# Properties predicted by machine learning for known or invented materials (not simulated directly)

When a CuS contact to H-terminated diamond (100) is calculated with ML-r2SCAN, the specific interface energy γ_i is 1.05 J/m2.
We ran ML-HSE06 on a-SiO₂-La₂O₃-TiO₂ (molar ratio 81.3:7:11.8) (remark: a learned potential made the glass) and found that its predicted E_g including tail states is 4.98 eV.
When the La₄Al₂MoC (10-1) surface (space group #13) is calculated with ML-r2SCAN, the electron work function is 2.64 eV.
We ran ML-r²SCAN+rVV10 on Pt₂AsTe (space group #160) and found that its G is 24.9 GPa.